Surrogate-model predictions

formula & theory & work per unit area to separate the interface into two free surfaces [J m-2] \\
\hline
P4132 Ta3Al2C(100) on I4/mmm In(110) & ML-r2SCAN+rVV10 & 2.55 \\
Bi(0001) on MgB$_{2}$(10$\bar{1}$1) & ML-r2SCAN+rVV10 & 0.75 \\
Fm-3m Fe3Al(100) on Pm-3m LiTl(110) & ML-r2SCAN+rVV10 & 1.88 \\
P-3m1 Nd2O2Se(0001) on Fm-3m ZrO2(111) & ML-r2SCAN+rVV10 & 1.64 \\